Surrogate-model predictions

At the estimated r2SCAN+rVV10 level, a film of LaRh (010) (Cmcm) on zinc selenide (110) (F$\bar{4}$3m) (remark: this method failed a lab check: work of separation) shows a work of separation (WoS) of 1.04 J m⁻².